The (3-2-12) surface plane of minrecordite (CaZn(CO3)2) (from the bulk band edges) was studied in ML-r²SCAN, where its ionization potential (IP) equals 6.98 eV.

Within ML-r2SCAN+rVV10, the (1 1 0) Al1 Li1 S4 Si1 surface [P-42c] (from the bulk band edges) is found to have an ionization potential (IP) of 7.01 eV.